- amorphous Ge30S53Se17: ML-r2SCAN+rVV10 (remark: a learned potential made the glass) Young's modulus 14 GPa